## Mn (I-43m), dilute Al solute
ML-r²SCAN results
dissolution energy from the elemental solute: -0.81 eV